Surrogate-model predictions

compound & method & remark & result \\
\hline
tetragonal Mo₅Ge₃(100) on cubic BaTe(100) & ML-r²SCAN+rVV10 & this method failed a lab check: work of separation & work per unit area to separate the interface into two free surfaces 1.04 J/m2 \\
Re(0001) on ZrSiO4(100) (zircon structure) & ML-r²SCAN+rVV10 & this method failed a lab check: a work of adhesion's change between two substrates & reversible work per unit area to separate the interface into two free surfaces 1.03 J/m2 \\